Estimates, from a fitted model

For each compound: ML-estimated thermal conductivity [W/m·K]; ML-estimated energy of formation [eV atom⁻¹]; ML-estimated T_m [kelvin]
Sn$_7$La$_8$S$_{22}$ (Ccc2), 0.8 -1.56 1390
K$_2$SrS$_2$ (I4/mmm), 2.9 -1.75 1434
Ga3Ge, 37 -0.06 417
Ba$_4$Si$_5$C$_3$, 3.7 -0.30 1491
MgSb, 2.9 -0.37 999
W$_8$Rb$_3$Y$_3$O$_{30}$, 2.4 -2.62 1513
YSbSe2O, 1.6 -1.73 1313
K4Ba2SF10, 0.9 -3.24 987